Estimates, from a fitted model

# ML-estimated refractive index; ML-estimated heat conductivity [W/(m K)]
Li2SnCl6 = 1.73, 1.4
PbMg0.55Nb0.45O3 = 2.43, 1.6
Cl5 In1 Na2 = 1.60, 1.0
Sr3Sc2Ge3O12 = 1.84, 3.5
Ba1 Ge3 S9 Zr1 = 2.36, 0.8
Na6 O25 S2 W6 = 1.82, 1.8
Bi1 Li1 O6 Ti2 = 2.37, 1.8
tetragonal Cu1 H4 I3 P1 [#123] = 2.22, 1.4
Cd2 H8 N2 O12 Te3 = 1.81, 0.8
O6 Pd1 Sr3 Zn1 = 2.13, 1.6
AlBi3N0.8507Br0.0543O0.1 = 3.74, 1.1
rhombohedral C2 Mg1 O6 Sr1 [#167] = 1.63, 3.1
calcium monophosphide = 2.73, 4.0
orthorhombic Co1 H2 O5 P1 Rb1 [#31] = 1.60, 1.9
Rb0.01Cs0.99Br = 1.68, 0.9
BaOsSeO5F2 [P21/c] = 1.83, 1.5
Ba1 Bi6 O20 V4 = 2.30, 1.3
Nb0.9Ta0.1BO4 = 2.28, 12
Cs2Hf0.98Re0.02Cl6 = 1.66, 0.69
F4 H8 N2 Zn1 = 1.44, 2.1
cubic O12 Rb2 S3 Sr2 [#198] = 1.55, 1.2
potassium gallium disulfide = 2.03, 2.8
LaBWO6 = 1.98, 3.4
SrS0.97W0.03O4 = 1.63, 2.4